Task: estimate the ML-r²SCAN+rVV10 shifted to the HSE06 gap result for Tl3PaBr6 in P21/c.
Answer: absorption threshold for vertical transitions at α = 10 μm⁻¹ 4.06 eV